Machine-learning estimates, not calculations

{"compound": "wurtzite BeO", "space_group": "No. 186", "system": "migration of the Hf interstitial, neutral charge state", "method": "ML-estimated HSE06", "migration barrier [eV]": 1.48}
{"compound": "rock-salt ZrN", "space_group": "No. 225", "system": "La–vacancy pair moving on the Zr sublattice", "method": "ML-r2SCAN", "migration barrier [eV]": 4.06}
{"compound": "monoclinic HfO2", "space_group": "No. 14", "system": "migration of the P interstitial, 1+ charge state", "method": "estimated r2SCAN", "migration barrier [eV]": 2.32}
{"compound": "4H-SiC", "space_group": "No. 186", "system": "Sn–vacancy pair moving on the C sublattice, 1- charge state", "method": "estimated r2SCAN", "migration barrier [eV]": 4.87}
{"compound": "monoclinic ZrO2", "space_group": "No. 14", "system": "migration of the Mn interstitial, 1+ charge state", "method": "estimated r2SCAN", "migration barrier [eV]": 2.78}
{"compound": "AlAs", "system": "P–vacancy pair moving on the As sublattice, 1- charge state", "method": "ML-r2SCAN", "migration barrier [eV]": 2.5}
{"compound": "bixbyite Sc2O3", "space_group": "No. 206", "system": "migration of the Nb interstitial, 3+ charge state", "method": "ML-predicted r2SCAN", "migration barrier [eV]": 2.01}
{"compound": "corundum Al2O3", "space_group": "No. 167", "system": "migration of the S interstitial, neutral charge state", "method": "ML-predicted HSE06", "migration barrier [eV]": 1.51}
{"compound": "ZnS", "space_group": "F-43m", "system": "Zr migration by the vacancy mechanism, zinc-blende, on Zn's site, paired with a vacancy of Zn, charge 0", "method": "ML-HSE06", "migration barrier [eV]": 1.6}
{"compound": "Si", "system": "migration of the Zr interstitial, 1+ charge state", "method": "ML-estimated HSE06", "migration barrier [eV]": 2.47}
{"compound": "rhombohedral YOF", "space_group": "No. 166", "system": "migration of the Br interstitial, 1+ charge state", "method": "estimated r2SCAN", "migration barrier [eV]": 1.21}
{"compound": "zinc-blende BAs", "space_group": "No. 216", "system": "Nb–vacancy pair moving on the B sublattice, neutral charge state", "method": "ML-r2SCAN", "migration barrier [eV]": 3.81}